# Approximate values from a learned model for real and hypothetical materials (not simulated directly)

TiAgSbZn (F-43m) was studied in ML-r2SCAN, where its Poisson's coefficient ν equals 0.387.

Within ML-r2SCAN, RbAsO3 (P2_1/c) is found to have a Poisson's coefficient ν of 0.288.

Within ML-r2SCAN, ZrVMo (Imma) is found to have a Poisson's coefficient ν of 0.379.

Ir6ZnP4 (Pbcm) was studied in ML-r2SCAN, where its Poisson's coefficient ν equals 0.358.

Ba4AgIn3 (Pm) was studied in ML-r2SCAN, where its Poisson's coefficient ν equals 0.306.

Within ML-r2SCAN, Sc8Sn3SbC4 (P63/mmc) is found to have a Poisson's coefficient ν of 0.221.

Sr3Y3HgS8 (R-3m) was studied in ML-r²SCAN+rVV10, where its Poisson's coefficient ν equals 0.266.

Al5Pb2O7 (C2/c) was studied in ML-r2SCAN, where its Poisson's coefficient ν equals 0.280.

Ba8Cr3O (R-3m) was studied in ML-r²SCAN+rVV10, where its Poisson's coefficient ν equals 0.290.

B3H10MgCl3N (Pnma) was studied in ML-r²SCAN+rVV10, where its Poisson's coefficient ν equals 0.301.

GdRh2 (Fd-3m) was studied in ML-r2SCAN, where its Poisson's coefficient ν equals 0.328.

Within ML-r²SCAN+rVV10, InBi3Te6 (P21/m) is found to have a Poisson's coefficient ν of 0.361.

BaPd2Al9 (P6/mmm) was studied in ML-r2SCAN, where its Poisson's coefficient ν equals 0.279.

Within ML-r²SCAN+rVV10, Ba2MnPbSe5 (Cmc2_1) is found to have a Poisson's coefficient ν of 0.299.

Within ML-r²SCAN+U, Sr2Zr6ZnNiO15 (P-1) is found to have a Poisson's coefficient ν of 0.308.

Within ML-r²SCAN+rVV10, AuTaTe4 (C2/m) is found to have a Poisson's coefficient ν of 0.256.

Zr2Al2VTc3Ir2Rh2 (C2) was studied in ML-r2SCAN, where its Poisson's coefficient ν equals 0.303.

Within ML-r²SCAN+rVV10, K2O (R-3m) is found to have a Poisson's coefficient ν of 0.318.

Within ML-r2SCAN, Y7ZrScIn5Fe8 (P-4m2) is found to have a Poisson's coefficient ν of 0.282.

Within ML-r2SCAN, CoNi6Cu (Fm-3m) is found to have a Poisson's coefficient ν of 0.302.

GaFe(AsO4)2 (I-4m2) was studied in ML-r²SCAN+U, where its Poisson's coefficient ν equals 0.319.

ordered InSe0.5S2.5 (P1) was studied in ML-r²SCAN+rVV10, where its Poisson's coefficient ν equals 0.285.

TmIrAs (Pnma) was studied in ML-r2SCAN, where its Poisson's coefficient ν equals 0.315.

Cu2PtRuO5 (P2/m) was studied in ML-r2SCAN, where its Poisson's coefficient ν equals 0.379.

Ni3(SbO4)2 (Cmce) was studied in ML-r²SCAN+U, where its Poisson's coefficient ν equals 0.295.

Within ML-r2SCAN, MgPd8Te2 (C2/m) is found to have a Poisson's coefficient ν of 0.381.

Within ML-r2SCAN, NbVMnNi9 (R3m) is found to have a Poisson's coefficient ν of 0.303.

Within ML-r2SCAN, LaRuPd2 (P4/mmm) is found to have a Poisson's coefficient ν of 0.339.

Within ML-r2SCAN, Mg4Zn6Cu18Pd5C3 (C2/m) is found to have a Poisson's coefficient ν of 0.344.

Co2Sn3Te3 (R-3) was studied in ML-r2SCAN, where its Poisson's coefficient ν equals 0.217.

Within ML-r2SCAN, Y2Cu2Sb (P4/mbm) is found to have a Poisson's coefficient ν of 0.306.

Zr8TiTe9As2S (P2/m) was studied in ML-r²SCAN+rVV10, where its Poisson's coefficient ν equals 0.224.